| crystal | space group | system | functional | remark | result |
|---|---|---|---|---|---|
| a-Sn0.39Zn0.36Al0.25O1.515 | - | - | ML-r²SCAN+rVV10 | a learned potential made the glass | formation energy -2.1 eV/atom |
| amorphous Ge79Si21 oxide | - | - | ML-r²SCAN with HSE06's shift | a learned potential made the glass; this method failed a lab check | estimated Tauc gap 5.2 eV |
| CdS (0001) contacted by YB2 | - | - | ML-r²SCAN | - | interface energy -1.1 J/m² |
| CaCO3 | Pnma | neutral C vacancy defect (VC), under carbon-rich conditions | ML-r²SCAN | - | formation energy 6.9 eV |
| Cs2TcBrCl5 | I4mm | - | ML-r²SCAN+rVV10 | - | hole mass 4 m_e |
| BaPb on amorphous ZrO2 | - | - | ML-r²SCAN | a learned potential made the glass | unrelaxed work of separation 2.0 J/m² |
| β-In0.5Ga1.5O3/β-Ga2O3, coherently strained to (010)-oriented β-Al0.5In0.25Ga1.25O3 | - | - | an ML model of a dielectric-dependent hybrid with spin–orbit coupling | this method failed a lab check | electron barrier from the first layer into the second 0.5 eV |
| Zr3Fe2Si4 | C2/m | neutral Si vacancy defect (VSi), under silicon-rich conditions | ML-r²SCAN | - | formation energy 2.5 eV |
| SrNbF7 | P2_1/m | - | ML-r²SCAN | - | electronic permittivity 2.5 |
| NbNi2Te2P | P2_1/m | - | ML-HSE06 | - | estimated band gap 0.0 eV |
| Zr3Cu4Sb3Pd3Rh | P2/m | - | ML-r²SCAN | - | shear modulus 44 GPa |
| Tm2Ti6Ga4O21 | P2_1/c | - | an ML model of an optimally tuned hybrid with spin-orbit coupling | 4f levels left out | estimated band gap 5.1 eV |
| monolayer ZrS3 contacted by TaS2 | - | - | ML-r²SCAN+rVV10 with HSE06 band edges | this method failed a lab check | electron barrier 1.4 eV |
| AlN/Cd0.1875Zn0.8125O on ZnO(10−10) | - | - | ML-HSE06 with spin–orbit coupling | this method failed a lab check | electron barrier from the first layer into the second -1.6 eV |
| BaAuAl | P63/mmc | neutral Al vacancy, Al-rich | ML-r²SCAN | - | formation energy 0.8 eV |
| (10-11) NaIrS2 surface | P-3m1 | - | ML-r²SCAN | - | surface energy 0.8 J/m2 |
| ordered ZrSb0.5P0.5 | P2_1/m | - | ML-r²SCAN | - | plasma frequency 2.2 eV |
| Mn4V2O9 | P-3c1 | - | ML-r²SCAN+U | - | hole mass 4 m_e |
| InAlP2 (001) contacted by FeGe | - | - | ML-r²SCAN | - | interface energy 1.4 J/m² |
| ordered Sn2SiTe0.25Se1.25S2.5 | P1 | - | ML-HSE06 | - | formation energy -0.5 eV/atom |
| BaCa2MnPHF4 | R-3m | - | ML-r²SCAN+rVV10 | - | mean lattice thermal conductivity with one isotope of each element at 300 K by the Boltzmann equation in r2SCAN 2.8 W/(m K) |
| orthorhombic FeP2 (010)/orthorhombic TcP3 (100) interface | - | - | ML-r²SCAN+rVV10 with HSE06 band edges | - | valence offset (film less substrate) -0.6 eV |
| NbCoRuZn | C2 | - | ML-r²SCAN | - | bulk modulus 200 GPa |
| Co2Ti3N3 | I4/mmm | - | ML-r²SCAN | - | formation energy -1.3 eV/atom |